These calculated values have been blurred a little, so none is exact

Calculations on interstitial Sn (Sn_i) diffusion in monoclinic HfO2 (q=+4) with approximate r²SCAN yield a migration energy in the (-1 0 2) plane of 2.18 eV.
With approximate r²SCAN, we obtain for interstitial Sn (Sn_i) diffusion in hexagonal BN (q=0, unpaired electrons: 2) a migration energy in the (0 0 1) plane of 0.2 eV.